The numbers that follow are not calculations or measurements: all are machine-learned estimates of what the specified method would give. Some random noise has been added.

The surrogate HSE06 value of the pair binding energy for As at a site normally held by Se and an extra H atom between lattice sites side by side in bulk 2H-WSe2 (remark: all defects neutral) is about 1.2 eV.
The predicted pair dissociation energy (energy needed to split the neutral pair into isolated neutral defects) for vanadium on the B sublattice and Sr occupying one B site on neighbouring sites in cubic BN, using surrogate HSE06, is 4.37 eV.
With exchange and correlation described by surrogate HSE06, the neutral-pair binding energy (positive when the pair is more stable than its separate neutral parts) for a single Te vacancy directly beside the Si-on-Te substitution in CdTe (F-43m) is 1.43 eV.
Going by surrogate HSE06, the defect-pair binding energy (all species neutral, positive for attraction) for substitutional As on the Be site paired with Se at a site normally held by O at nearest-neighbour distance in BeO (P63mc) should be 1.0 eV.
The entry for Re occupying one Ti site adjacent to F at an interstitial site in anatase TiO2 records the surrogate HSE06 association energy (energy released on pairing, with all species neutral) as about 2.0 eV.
As for the Cu interstitial and an extra vanadium atom between lattice sites in adjacent positions in the anatase TiO2 lattice, the pair dissociation energy (energy needed to split the neutral pair into isolated neutral defects) with surrogate HSE06 comes out at 0.46 eV.
Surrogate HSE06 | one Sb atom in place of a host Si atom as a nearest neighbour of H at an interstitial site in orthorhombic Si2N2O | pairing energy (isolated neutral defects minus neutral pair, positive if bound) | 1.7 eV
As for the first-neighbour pair formed by substitutional F on the O site and substitutional As on the La site in La2O3, the neutral-pair binding energy with surrogate HSE06 comes out at about 0.35 eV.
The surrogate HSE06 value of the defect-pair binding energy for an added vanadium atom on top of the layer next to an extra Pt atom on the monolayer in monolayer WSe2 (remark: all defects neutral) is about 2.1 eV.
